Estimates for ideal, clean interfaces

| compound | theory | remark | work of separation [J/m²] |
|---|---|---|---|
| YCu5 (0001) [P6/mmm]/SnSb2Te4 (0001) [R-3m] interface | ML-predicted r²SCAN+rVV10 | this method failed a lab check: work of separation | 1.47 |
| AlB2 (10-12) [P6/mmm]/BaZrN2 (001) [P4/nmm] interface | ML-predicted r²SCAN+rVV10 | this method failed a lab check: work of separation | 1.4 |
| YbSi2 (11-20) [P6/mmm]/GaS (0001) [P6_3/mmc] interface | ML-predicted r²SCAN+rVV10 | this method failed a lab check: work of separation | 0.49 |
| Mo5Ge3 (101) [I4/mcm]/Sr3SiO5 (110) [P4/ncc] interface | ML-predicted r²SCAN+rVV10 | this method failed a lab check: work of separation | 1.41 |
| Ru (0001) [P6_3/mmc]/NaInSe2 (01-12) [R-3m] interface | ML-predicted r²SCAN+rVV10 | this method failed a lab check: work of separation | 2.03 |
| I4/mmm TiGa3(001) on Fm-3m PbSe(100) | ML-predicted r²SCAN+rVV10 | this method failed a lab check: work of separation | 1.39 |
| RuO2 (110) [P4_2/mnm]/TaB (010) [Cmcm] interface | ML-predicted r²SCAN+rVV10 | - | 5.29 |
| Cd(0001) on TiB(101) (FeB structure) | ML-predicted r²SCAN+rVV10 | this method has passed no lab check, and failed one on pairs that react | 2.14 |